Machine-learning estimates, not calculations

P6₃/mmc Ta₂AlC(0001) deposited on Pm-3m NdCd(111) by surrogate r2SCAN+rVV10 => work of separation 3.3 J/m²
Pm-3m LiTl(110) deposited on Pm-3m PdCu₃(110) by surrogate r2SCAN+rVV10 => work of separation 2.3 J/m²
Cmcm LaRh(111) deposited on I4/mmm TiH₂(112) by surrogate r2SCAN+rVV10 => work of separation 2.2 J/m²
Cmcm TiSi2(010) on Fm-3m InTe(110) by surrogate r2SCAN+rVV10 => work of separation 1.7 J/m²
P63/mmc Be(0001) on P21212 As2SO6(001) by surrogate r2SCAN+rVV10 (remark: this method failed a lab check: work of separation) => work of separation 0.5 J/m²
I4122 CdAs2(110) on P3121 B2O3(01-11) by surrogate r2SCAN+rVV10 => work of separation 0.3 J/m²
Ru(0001) on a Ti-ended Ti₅Si₃(10−11) (Mn5Si3 type) substrate by surrogate r2SCAN+rVV10 (remark: this method has passed no lab check, and failed one on pairs that react) => work of separation 4.9 J/m²
P-3m1 Sb₂Te(0001) deposited on Pm-3m YAg(110) by surrogate r2SCAN+rVV10 => work of separation 1.7 J/m²
P6₃/mmc Pm(0001) deposited on P-3m1 Ta₂C(0001) by surrogate r2SCAN+rVV10 => work of separation 3.3 J/m²
P6₃/mmc WSe₂(0001) deposited on Cmc2₁ Ag₂GeS₃(010) by surrogate r2SCAN+rVV10 => work of separation 0.3 J/m²
P-6m2 WC(10-11) on Cmc21 WP2(010) by surrogate r2SCAN+rVV10 => work of separation 2.8 J/m²
P6₂22 NbGe₂(0001) deposited on Pm-3m PdCu₃(111) by surrogate r2SCAN+rVV10 => work of separation 3.3 J/m²
Fd-3m MgCu2(110) on P6/mmm SrPd5(0001) by surrogate r2SCAN+rVV10 => work of separation 3.6 J/m²
Fd-3m LaRh₂(100) deposited on C222₁ BaNb₂O₆(021) by surrogate r2SCAN+rVV10 (remark: this method failed a lab check: work of separation) => work of separation 1.5 J/m²
Ir(001) on a TiSi₂(111) (C54 structure) substrate by surrogate r2SCAN+rVV10 (remark: this method has passed no lab check, and failed one on pairs that react) => work of separation 5.1 J/m²
Pnma PdSi(101) on P63/mmc C(0001) by surrogate r2SCAN+rVV10 => work of separation 0.4 J/m²
Fd-3m Si(100) deposited on P4/nmm SrTiN₂(001) by surrogate r2SCAN+rVV10 => work of separation 2.5 J/m²
Pm-3m TaIr₃(100) deposited on P6/mmm YB₂(10-10) by surrogate r2SCAN+rVV10 => work of separation 6.3 J/m²
P63/mcm Y5Ge3(10-10) on P-3m1 SrMg2Sb2(0001) by surrogate r2SCAN+rVV10 (remark: this method failed a lab check: work of separation) => work of separation 1.6 J/m²
Fm-3m Ag(110) deposited on I4/mmm Tb₂O₂Te(102) by surrogate r2SCAN+rVV10 (remark: this method failed a lab check: work of separation) => work of separation 1 J/m²
P2₁/m ZrSe₃(001) deposited on Pbcm TlF(100) by surrogate r2SCAN+rVV10 => work of separation 0.3 J/m²
C2/m TiO(001) deposited on Fm-3m Ir(100) by surrogate r2SCAN+rVV10 => work of separation 4.7 J/m²
Fm-3m Pt(100) deposited on C2/m Nb₂Se(100) by surrogate r2SCAN+rVV10 => work of separation 3.6 J/m²
P4/nmm BiOBr(001) deposited on P4/nmm SrHBr(001) by surrogate r2SCAN+rVV10 => work of separation 0.2 J/m²
P6/mmm SrPd₅(0001) deposited on Fm-3m Ir₂P(110) by surrogate r2SCAN+rVV10 => work of separation 3.5 J/m²
P4/nmm SnO(001) deposited on P2₁/m In₆S₇(001) by surrogate r2SCAN+rVV10 => work of separation 0.3 J/m²
Fm-3m Co(111) deposited on I4/mmm Y₂BiO₂(101) by surrogate r2SCAN+rVV10 => work of separation 1.6 J/m²
Pnma GeSe(100) deposited on C2/c BiO₂(111) by surrogate r2SCAN+rVV10 => work of separation 1.3 J/m²
Fm-3m Pb(110) on P63/mmc CaIn2P2(0001) by surrogate r2SCAN+rVV10 (remark: this method failed a lab check: work of separation) => work of separation 1.3 J/m²
Fddd TiSi₂(111) deposited on P4₂/mnm MgF₂(110) by surrogate r2SCAN+rVV10 (remark: this method failed a lab check: work of separation) => work of separation 0.3 J/m²
Fd-3m LaRh2(100) on Pm-3m Fe4N(100) by surrogate r2SCAN+rVV10 => work of separation 4.1 J/m²
Pnma Cr₃C₂(101) deposited on I4/mmm HfH₂(101) by surrogate r2SCAN+rVV10 => work of separation 3.4 J/m²